A fitted model's guesses for known or invented materials (not first-principles results).

compound	theory	remark	result
interface of SrHfO3 with PbZrO3 (substrate: PbZrO3(001))	an ML model of a dielectric-dependent hybrid with spin–orbit coupling	this method failed a lab check	E_v(SrHfO3) - E_v(PbZrO3) -1.24 eV
interface of β-Ga1.5In0.5O3 with β-Ga1.25Al0.75O3 (substrate: β-Al1.25Ga0.75O3(−201))	an ML model of a dielectric-dependent hybrid with spin–orbit coupling	this method failed a lab check	E_v(β-In0.5Ga1.5O3) - E_v(β-Al0.75Ga1.25O3) 0.50 eV